Predictions of a model fitted to DFT for possibly hypothetical materials (not calculations).

We ran ML-r²SCAN on Cr2 Mg5 (Pmc2<sub>1</sub>, #26) and found that its bulk modulus B<sub>0</sub> is 47 GPa.
When paired H-on-O and O-on-H antisites in (C<sub>2</sub>H<sub>7</sub>ON<sub>4</sub>)(C<sub>2</sub>N<sub>3</sub>) (C2/c, #15) (charge: 0) is calculated with ML-r²SCAN+rVV10, the swap energy ΔE<sub>swap</sub> for two nearby atoms is 1.9 eV.
When amorphous Al<sub>32.3</sub>Sr<sub>7.6</sub>Si<sub>4.9</sub>O<sub>33.6</sub>N<sub>21.5</sub> is calculated with ML-r²SCAN with HSE06's shift (remark: a learned potential made the glass; this method failed a lab check), the predicted Tauc-plot optical bandgap is 4.4 eV.
When Au2 Ir1 Zn6 (C2/m, #12) is calculated with ML-r²SCAN, the formation enthalpy is -0.2 eV/atom.
We ran ML-r²SCAN+rVV10 on Ca2 Mg7 Ni1 Te9 (R3m, #160) and found that its directionally averaged lattice thermal conductivity κ<sub>l</sub> at 300 K for a monoisotopic composition (Peierls–Boltzmann equation, r2SCAN) is 2.1 W/m·K.
When Mn2 S4 Sn1 (Imma, #74) is calculated with ML-r²SCAN, the plasma frequency ω<sub>p</sub> is 1.0 eV.
When O4 Rh2 Y1 (I4<sub>1</sub>/a, #88) is calculated with ML-r²SCAN (remark: without LO-TO splitting), the top zone-centre optical mode is 620 cm-1.
When the (10-11) Al1 As1 Te1 Zn1 surface (R3m, #160) is calculated with ML-r²SCAN, the surface energy per unit area is 0.7 J/m^2.
We ran ML-r²SCAN on PdSi in contact with CdSe(0001) and found that its interfacial energy γ is 0.7 J/m^2.
We ran ML-r²SCAN on an amorphous SiO<sub>2</sub>/HfO<sub>2</sub> stack with an oxide layer whose cations are 75% gallium and 25% cerium (remark: a learned potential made the glass; this method failed a lab check; the HfO2 is largely crystalline) and found that its shift in threshold voltage is -0.11 V.
When La4Ce4Se9O3 (Pnma) is calculated with ML-r²SCAN, the modulus of rigidity (G) is 33 GPa.
When Cr1 Ge3 Pr1 (P6<sub>3</sub>/mmc, #194) is calculated with ML-r²SCAN (remark: 4f levels left out), the predicted VBM–CBM gap is 0.0 eV.